Estimated by a model fitted to DFT

1. monoclinic HfO2, nearest-neighbor pair of an extra, interstitial Mn atom and a Lu atom occupying a Hf site: surrogate HSE06 binding energy (attraction positive) for Lu_Hf(-1) + Mn_i(-1) → Lu_Hf–Mn_i(-2) -0.04 eV
2. 4H-SiC, complex of the Sc_C substitutional defect and Al at a site normally held by Si at nearest-neighbour separation: surrogate HSE06 energy lowering upon pairing, Al_Si(-1) + Sc_C(+2) → Al_Si–Sc_C(+1) 1.52 eV
3. wurtzite GaN, nearest-neighbour pair of an extra Co atom between lattice sites and Mn occupying one Ga site: ML-estimated HSE06 Fermi-level-dependent binding energy at mid-gap 1.23 eV
4. β-Ga2O3, Cl-on-O substitution directly beside the P-on-O substitution: ML-HSE06 energy gain upon Cl_O(+1) + P_O(-1) → Cl_O–P_O(0) 0.5 eV